To the reader: each result here is what a machine-learned model estimates the named functional would give, not a calculation or measurement. Some random noise has been added.

The entry for one Zr atom in an interstitial position at the interface between La and Si(001) (remark: an idealized interface) records the surrogate r2SCAN solute segregation energy (energy with the dopant at its preferred interface site less that with it in the semiconductor) as -1.57 eV.
The surrogate r2SCAN relaxed separation energy per unit area for the Al(001)/molybdenum disilicide-type MoSi2(001) interface after the addition of S at a coverage of 0.42 ML (remark: not checked against measurements) is 0.52 J/m².
We report the surrogate HSE06 pair binding energy for the Co interstitial adjacent to Ga on the Si sublattice in Si (remark: all defects neutral) as 1.25 eV.
The surrogate r2SCAN relaxed interfacial work of separation for rhombohedral MoB2-type MoB2(10-14) coated with Be(0001), with a sheet density of 1.0e15 Mn atoms per cm² at the boundary (remark: not checked against measurements) is about 4.3 J/m².
With the surrogate r2SCAN functional, the best-site segregation energy for Sn on a host lattice site where TiN (rock salt) meets Si(110) (remark: an idealized interface) works out to about -0.6 eV.
For the relaxed adhesion energy (work per area to split the interface, minimized over which surface keeps the impurity) of Au(111) in contact with rock salt-type KCl(001) across an interface containing 2.6e14 atoms/cm² of Ti (remark: not checked against measurements), surrogate r2SCAN yields about 0.3 J/m2.
Note that the surrogate r2SCAN impurity-modified work of separation for Ag(111) deposited over an amount of S equivalent to 0.53 ML on Ca-ended orthorhombic perovskite-type CaTiO3(010) (remark: not checked against measurements) is 0.7 J/m2.
